Within ML-r2SCAN+U, the (010) surface plane of Y2Cu(SeO4)2(TeO3)2 [P-1, no. 2] (from the bulk band edges) is found to have an ionisation energy of 7.1 eV.
The (110) surface plane of LiAcIrO5 [C2/c, no. 15] (from the bulk band edges) was studied in ML-r2SCAN, where its ionisation energy equals 5.2 eV.
Within ML-HSE06, the (100) surface plane of CsMnO2 [P-1, no. 2] (from the bulk band edges) is found to have an ionisation energy of 3.1 eV.
The (111) surface plane of ZnFeMo2F12 [P21/m, no. 11] (from the bulk band edges) was studied in ML-r2SCAN+U, where its ionisation energy equals 6.9 eV.
The (101) surface plane of CsLuZnSe3 [Cmcm, no. 63] (from the bulk band edges) was studied in ML-r2SCAN+rVV10, where its ionisation energy equals 5.0 eV.
Within ML-r2SCAN, the (120) surface of ZnSiN2 [Pna21] (from the bulk band edges) is found to have an ionisation energy of 6.5 eV.
The (-111) surface plane of SrGeSeO6 [P-1, no. 2] (from the bulk band edges) was studied in ML-r2SCAN, where its ionisation energy equals 7.7 eV.
The (110) surface plane of ordered Mg0.5Zn0.5O [Pmc21, no. 26] (from the bulk band edges) was studied in ML-r2SCAN, where its ionisation energy equals 6.2 eV.
The (102) surface of C8H10O3 [P21] (from the bulk band edges) was studied in ML-r2SCAN, where its ionisation energy equals 5.9 eV.
Within ML-HSE06, the (012) surface plane of CaNi2F6 [P21/m, no. 11] (from the bulk band edges) is found to have an ionisation energy of 8.7 eV.
Within ML-HSE06, the (0001) surface plane of NaCuS [P63/mmc, no. 194] (from the bulk band edges) is found to have an ionisation energy of 2.2 eV.
Within ML-HSE06, the (101) surface of K2SiS4 [C2] (from the bulk band edges) is found to have an ionisation energy of 5.4 eV.
The (11-20) surface plane of BaSrSnS2O2 [P3, no. 143] (from the bulk band edges) was studied in ML-HSE06, where its ionisation energy equals 6.1 eV.
Within ML-r2SCAN, the (100) surface of LaY3Ag4Sb8O20 [Pc] (from the bulk band edges) is found to have an ionisation energy of 5.2 eV.
The (0001) surface plane of MgGa2N2 [R-3m, no. 166] (from the bulk band edges) was studied in ML-r2SCAN, where its ionisation energy equals 5.1 eV.
The (20-21) surface plane of BaMn2Sb2 [P-3m1, no. 164] (from the bulk band edges) was studied in ML-HSE06, where its ionisation energy equals 3.8 eV.